Estimates for ideal, clean interfaces

tetragonal W₂B(101) deposited on trigonal Ta₂N(112̄1̄) by surrogate r2SCAN+rVV10 → separation work 4.87 J/m²
cubic Cu(100) deposited on cubic InP(100) by surrogate r2SCAN+rVV10 (remark: this method failed a lab check: work of separation) → separation work 2.58 J/m²